{"compound": "BC₃Cl₅PbSe₂", "space_group": "P-1", "method": "ML-r2SCAN+SOC", "band gap E_g including spin-orbit coupling (r2SCAN) [eV]": 2.0}
{"compound": "Cs₂Ag₂TiTe₄ (cesium silver titanium telluride)", "space_group": "C222", "method": "ML-r2SCAN+SOC", "band gap E_g including spin-orbit coupling (r2SCAN) [eV]": 1.1}
{"compound": "LiAgF₂ (lithium silver fluoride)", "space_group": "R-3m", "method": "ML-r2SCAN+SOC", "band gap E_g including spin-orbit coupling (r2SCAN) [eV]": 2.1}
{"compound": "As₇Ba₉Bi₃Mg₃Sb₂", "space_group": "Pm-3m", "method": "ML-r2SCAN+SOC", "band gap E_g including spin-orbit coupling (r2SCAN) [eV]": 0.3}
{"compound": "Cl₂Ni₂O₂Sr", "space_group": "C2/m", "method": "ML-r2SCAN+SOC", "band gap E_g including spin-orbit coupling (r2SCAN) [eV]": 1.9}
{"compound": "BaZnTi₂O₆ (barium zinc titanium oxide)", "space_group": "C2/c", "method": "ML-r2SCAN+SOC", "band gap E_g including spin-orbit coupling (r2SCAN) [eV]": 3.8}
{"compound": "Ba4Y3F17", "space_group": "P1", "method": "ML-r2SCAN+SOC", "band gap E_g including spin-orbit coupling (r2SCAN) [eV]": 7.5}
{"compound": "Rb2K4Ca2O5", "space_group": "Pbca", "method": "ML-r2SCAN+SOC", "band gap E_g including spin-orbit coupling (r2SCAN) [eV]": 2.6}
{"compound": "K₂ZrS₃ (potassium zirconium sulfide)", "space_group": "C2/m", "method": "ML-r2SCAN+SOC", "band gap E_g including spin-orbit coupling (r2SCAN) [eV]": 2.3}
{"compound": "BaO₁₁Sb₂Zn₅", "space_group": "P2₁/m", "method": "ML-r2SCAN+SOC", "band gap E_g including spin-orbit coupling (r2SCAN) [eV]": 2.1}
{"compound": "BiCF₃", "space_group": "C2/c", "method": "ML-r2SCAN+SOC", "band gap E_g including spin-orbit coupling (r2SCAN) [eV]": 2.7}
{"compound": "CaN₃₁Pm₃₁S", "space_group": "P-1", "method": "ML-r2SCAN+SOC", "remark": "4f levels left out", "band gap E_g including spin-orbit coupling (r2SCAN) [eV]": 0.4}
{"compound": "As₂BiCsMg₇Sb₂", "space_group": "P2₁", "method": "ML-r2SCAN+SOC", "band gap E_g including spin-orbit coupling (r2SCAN) [eV]": 1.1}
{"compound": "CsCoH₄ (cesium cobalt hydride)", "space_group": "C2/c", "method": "ML-r2SCAN+SOC", "band gap E_g including spin-orbit coupling (r2SCAN) [eV]": 1.1}
{"compound": "RbGaMo₂O₈ (rubidium gallium molybdenum oxide)", "space_group": "I4₁/amd", "method": "ML-r2SCAN+SOC", "band gap E_g including spin-orbit coupling (r2SCAN) [eV]": 4.3}
{"compound": "CsNa₂NbS₄ (cesium sodium niobium sulfide)", "space_group": "I-42m", "method": "ML-r2SCAN+SOC", "band gap E_g including spin-orbit coupling (r2SCAN) [eV]": 2.5}
{"compound": "BrH₁₂NO₄", "space_group": "P4/nmm", "method": "ML-r2SCAN+SOC", "band gap E_g including spin-orbit coupling (r2SCAN) [eV]": 5.0}
{"compound": "CaSc2O4", "space_group": "Fd-3m", "method": "ML-r2SCAN+SOC", "band gap E_g including spin-orbit coupling (r2SCAN) [eV]": 4.5}
{"compound": "Cs₂Na₃TlO₄ (cesium sodium thallium oxide)", "space_group": "C2/m", "method": "ML-r2SCAN+SOC", "band gap E_g including spin-orbit coupling (r2SCAN) [eV]": 2.0}
{"compound": "Ba₁₁Ag₂Ir₃O₂₁ (barium silver iridium oxide)", "space_group": "P-4m2", "method": "ML-r2SCAN+SOC", "band gap E_g including spin-orbit coupling (r2SCAN) [eV]": 0.5}
{"compound": "strontium hexafluorotitanate (SrTiF₆)", "space_group": "R-3", "method": "ML-r2SCAN+SOC", "band gap E_g including spin-orbit coupling (r2SCAN) [eV]": 5.6}
{"compound": "CsNaHgS2F4", "space_group": "C2/m", "method": "ML-r2SCAN+SOC", "band gap E_g including spin-orbit coupling (r2SCAN) [eV]": 2.7}
{"compound": "BiCuO₃SbSe", "space_group": "Aem2", "method": "ML-r2SCAN+SOC", "band gap E_g including spin-orbit coupling (r2SCAN) [eV]": 0.4}
{"compound": "BaMgTe₄ (barium magnesium telluride)", "space_group": "Pc", "method": "ML-r2SCAN+SOC", "band gap E_g including spin-orbit coupling (r2SCAN) [eV]": 0.7}